ML estimates:

La2Au4Zn3Al (space group P-4m2) was studied in ML-DFT (r2SCAN), where its heat of formation equals -0.66 eV/atom.
Within ML-DFT (r2SCAN), KIn2F7 (space group Immm) is found to have an effective hole mass of 6.5 m_e.
The (101) surface of Zr5Zn3 (space group I4/mcm) was studied in ML-BEEF-vdW, on RPBE's structures, where its BEEF-vdW hydrogen adsorption energy E_ads equals -1.05 eV.
Within ML-DD-r²SCANH, SnOF2 (space group Pca2_1) is found to have a predicted band gap E_g of 5.72 eV.